Estimates, from a fitted model

The ML-estimated elastic constant C11 of NaCr2H3O8 is close to 62 GPa.
In what follows, the ML-estimated elastic constant C11 of Pb3Mg0.96Zn0.04Nb2O9 is taken as 150 GPa.